Surrogate-model predictions

the YOF (01-12) (R-3m)/La2O3 (0001) (P-3m1) interface was studied in estimated r²SCAN+rVV10, where its work of separation equals 1.96 J/m².
Within estimated r²SCAN+rVV10, the NiSb2 (010) (Pnnm)/Ir (100) (Fm-3m) interface is found to have a work of separation of 2.93 J/m².
the Sr (001)–rock salt-structured NbN (110) interface was studied in estimated r²SCAN+rVV10 (remark: this method has passed no lab check, and failed one on pairs that react), where its work of separation equals 2.31 J/m².
Within estimated r²SCAN+rVV10, the VB (010) (Cmcm)/Nb3Te (110) (Pm-3n) interface is found to have a work of separation of 5.31 J/m².
Within estimated r²SCAN+rVV10, Ru(0001) on ZrO2-ended BaZrO3(001) (cubic perovskite structure) (remark: this method failed a lab check: a work of adhesion's change between two substrates) is found to have a work of separation of 1.43 J/m².
Within estimated r²SCAN+rVV10, Pnma Co2Si(101) on Im-3m Cr(110) is found to have a work of separation of 4.84 J/m².
Within estimated r²SCAN+rVV10, the LaSn3 (110) (Pm-3m)/In (001) (I4/mmm) interface is found to have a work of separation of 1.23 J/m².
Within estimated r²SCAN+rVV10, the PdTe (10-10) (P6_3/mmc)/Ti2InN (0001) (P6_3/mmc) interface is found to have a work of separation of 3.45 J/m².